# Approximate values from a learned model for real and hypothetical materials (not first-principles results)

ML-r2SCAN gives Li₄Al₂CuAgO₈ (P1, triclinic) a κL,min of 1.70 W/(m·K).

ML-r2SCAN predicts that LaPr₃Ge₈Ir₈ (I4/mmm, tetragonal) (remark: probably metallic, and in good metals electrons carry most of the heat) has a κL,min of 0.764 W/(m·K).

ML-r2SCAN+rVV10 gives B₁₆H₂₂Fe₃N₂O₂₀As₄ (P1̄, triclinic) a κL,min of 1.04 W/(m·K).

ML-r2SCAN predicts that BeZrSiO₅ (P2₁/c, monoclinic) has a κL,min of 2.05 W/(m·K).

ML-r2SCAN predicts that Ca2Ni3B6 (Cmmm) (remark: probably metallic, and in good metals electrons carry most of the heat) has a κL,min of 2.20 W/(m·K).

ML-r2SCAN predicts that Hf₆Zr₃Sc₁₂Nb₂Si (P4mm, tetragonal) (remark: probably metallic, and in good metals electrons carry most of the heat) has a κL,min of 0.662 W/(m·K).

ML-r2SCAN+rVV10 predicts that PdSb₂ (P6₃mc, hexagonal) (remark: probably metallic, and in good metals electrons carry most of the heat) has a κL,min of 0.536 W/(m·K).

ML-r2SCAN gives La₂Sc₂In₈Pd₁₀Rh₅ (C2/m, monoclinic) (remark: probably metallic, and in good metals electrons carry most of the heat) a κL,min of 0.666 W/(m·K).

ML-r2SCAN predicts that Y₂C₂O₇ (P1̄, triclinic) has a κL,min of 1.42 W/(m·K).

ML-r2SCAN gives HfZn₈ (I4/mmm, tetragonal) (remark: probably metallic, and in good metals electrons carry most of the heat) a κL,min of 0.752 W/(m·K).

ML-r2SCAN gives Ca2Zn7In (P-4m2) (remark: probably metallic, and in good metals electrons carry most of the heat) a κL,min of 0.632 W/(m·K).

ML-r2SCAN predicts that Fe₂GaTl (P4/mmm, tetragonal) (remark: probably metallic, and in good metals electrons carry most of the heat) has a κL,min of 0.624 W/(m·K).

ML-r2SCAN+rVV10 gives Mn₅W₁₇Se₃₂O₁₂ (Pma2, orthorhombic) a κL,min of 0.591 W/(m·K).

ML-r2SCAN predicts that CaLa₂V₃Ga₆Ir₃ (P4/nmm, tetragonal) (remark: probably metallic, and in good metals electrons carry most of the heat) has a κL,min of 0.688 W/(m·K).

ML-r2SCAN gives Sr2BiAlO5 (P21) a κL,min of 0.85 W/(m·K).

ML-r2SCAN predicts that Zn₄Cu₄Si₃Bi₆O₂₁ (Cm, monoclinic) has a κL,min of 0.810 W/(m·K).

ML-r2SCAN predicts that LaVP (Pnma, orthorhombic) (remark: probably metallic, and in good metals electrons carry most of the heat) has a κL,min of 0.809 W/(m·K).

ML-r2SCAN predicts that ScAl₇In₄N₁₂ (Ima2, orthorhombic) has a κL,min of 1.74 W/(m·K).

ML-r2SCAN gives RuRh₄Pt₄ (I4/mmm, tetragonal) (remark: probably metallic, and in good metals electrons carry most of the heat) a κL,min of 1.02 W/(m·K).

ML-r2SCAN predicts that In₁₂GaSn₃ (Pmmm, orthorhombic) (remark: probably metallic, and in good metals electrons carry most of the heat) has a κL,min of 0.284 W/(m·K).

ML-r2SCAN+U predicts that NiZrF₆ (Fm3̄m, cubic) has a κL,min of 1.16 W/(m·K).

ML-r2SCAN gives ScMn₃B₂ (Pm3̄n, cubic) (remark: probably metallic, and in good metals electrons carry most of the heat) a κL,min of 1.68 W/(m·K).

ML-r2SCAN gives Hf₂RuGa₄Ge₂ (Cm, monoclinic) (remark: probably metallic, and in good metals electrons carry most of the heat) a κL,min of 0.773 W/(m·K).

ML-r2SCAN+rVV10 gives BaSi₃Ag₂Se₅S (C2, monoclinic) a κL,min of 0.468 W/(m·K).

ML-r2SCAN gives Cu₃ZnSe₄ (P4̄3m, cubic) (remark: probably metallic, and in good metals electrons carry most of the heat) a κL,min of 0.529 W/(m·K).

ML-r2SCAN gives Hf₂NiH₂ (I4/mmm, tetragonal) (remark: probably metallic, and in good metals electrons carry most of the heat) a κL,min of 0.91 W/(m·K).

ML-r2SCAN gives Ag2GeO3 (P21/c) a κL,min of 0.673 W/(m·K).

ML-r2SCAN+U predicts that MgCoGe₂O₆ (P1̄, triclinic) has a κL,min of 1.57 W/(m·K).

ML-r2SCAN predicts that MoRh₆Pd (I4/mmm, tetragonal) (remark: probably metallic, and in good metals electrons carry most of the heat) has a κL,min of 1.25 W/(m·K).

ML-r2SCAN+rVV10 predicts that Ba₄Te₃Se (P2/c, monoclinic) has a κL,min of 0.344 W/(m·K).

ML-r2SCAN+U predicts that CuGdCoMoO6 (P21) has a κL,min of 1.23 W/(m·K).

ML-r2SCAN predicts that BaZnRuP₂ (I4̄2m, tetragonal) (remark: probably metallic, and in good metals electrons carry most of the heat) has a κL,min of 0.690 W/(m·K).